ML-r²SCAN+rVV10 predicts that amorphous Hf₀.₈Si₀.₂O₁.₀₈₅N₀.₆₁ (remark: a learned potential made the glass) has a density of 8.63 g/cm³.

ML-r²SCAN gives CsF₇HI (space group P1̄) (remark: without LO-TO splitting) a highest zone-center phonon frequency of 2721 cm-1.

ML-r²SCAN+U+rVV10 predicts that Mo3SeCl7 (space group I4/mcm) has a hole mass of 5.9 m_e.

ML-r²SCAN predicts that C₁₀Hf₅Lu₂Nb₃(7 1 1̄) surface (space group C2/m) has a surface energy of 1.64 J/m2.

ML-r²SCAN+U gives GdK₃O₈V₂ (space group Cmce) an estimated band gap of 3.83 eV.

ML-r²SCAN gives Sm2Ge2O7 (space group C2/m) a hole mass of 3.3 m_e.

ML-HSE predicts that Ga2S3 (space group Iba2) has an estimated band gap of 2.55 eV.

ML-r²SCAN predicts that the Ga₂AsP(110)/Nb₃Pt interface has an interface energy of 0.73 J/m².

ML-HSE gives As₂Cs₂NiRb₂S₈ (space group P1̄) an estimated band gap of 2.81 eV.

ML-r²SCAN+rVV10 predicts that P4/mbm YB4(110) on Pm-3m SrTiO3(110) (remark: this method failed a lab check) has a work of separation of 2.15 J/m².

ML-GW (G0W0@r²SCAN) predicts that Fe₃S₂Se₂Ta (space group Cmm2) has an estimated band gap of 1.02 eV.

ML-r²SCAN predicts that LaSc7O5 (space group I41md) has a formation energy of -2.42 eV/atom.